Output of a DFT surrogate for known or invented materials (not first-principles results):

| crystal | space group | system | method | remark | result |
|---|---|---|---|---|---|
| melt-quenched amorphous YP (atomic ratio Y:P = 78:22) | - | - | ML-r2SCAN | a learned potential made the glass | energy of formation ΔE_f -0.6 eV atom⁻¹ |
| PtMgY2O6 | P21/c | Pt on the Y site (PtY) | ML-HSE06 | further charges may be stable | charge-state transition level (0/+1) referenced to the VBM 1.3 eV |
| Ag8Nb9Hf30Ge32 | P4/mbm | (111) slab | ML-r2SCAN | - | work function φ 4.2 eV |
| Ga7YN8 | Cm | Y self-interstitial (Y_i) | an ML model of the study of a defect (r²SCAN, against HSE06's band edges, with one trapped carrier's self-interaction removed) | further charges may be stable | ΔE_f of the defect at midgap under optimal growth conditions for its formation 4.1 eV |
| Zn5Cu2Ru | I4/mmm | - | ML-PBEsol | - | bulk modulus 149 GPa |
| Th2Rb2S5 | Cmcm | (010) slab | ML-r²SCAN+rVV10 | - | ionization potential (IP) 3.5 eV |
| CsGe8H | P21/m | - | ML-r2SCAN | - | shear modulus 33 GPa |
| Sr2GeO4 | Pna21 | - | ML-r2SCAN | - | formation energy per atom -2.8 eV atom⁻¹ |
| Ca7ZrMn7Al2Ge7Au14 | Imm2 | - | ML-r2SCAN | - | estimated band gap E_g 0.0 eV |
| N3H12CsSn4Cl12 | I23 | - | ML-r²SCAN+rVV10 | without LO-TO splitting | maximum zone-center phonon frequency (no LO-TO splitting) 3315 cm-1 |
| WMoB2O6 | R-3 | - | ML-r²SCAN+U | - | bulk modulus 189 GPa |
| interface between molybdenum(110) and palladium monosilicide (011) | - | - | ML-r²SCAN+rVV10 | this method failed a lab check | ideal work of separation 3.8 J/m2 |
| Cs2SbBr3F2 | P21 | - | ML-r²SCAN+rVV10 | - | bulk modulus 14 GPa |
| Ga2AsSb(110) with a MgGa2 overlayer | - | - | ML-r²SCAN with HSE06 band edges | this method failed a lab check | n-type SBH 0.2 eV |
| glassy HfN (atomic ratio Hf:N = 76:24, ρ = 2.482 g/cm³) | - | - | ML-r²SCAN+rVV10 | a learned potential made the glass | Young's modulus 152 GPa |
| InGaAs2(001) with a ScPd overlayer | - | - | ML-r²SCAN with HSE06 band edges | this method failed a lab check | n-type SBH -0.3 eV |